- amorphous Si73Ti27 oxide: ML-r2SCAN (remark: a learned potential made the glass) static dielectric constant 5.77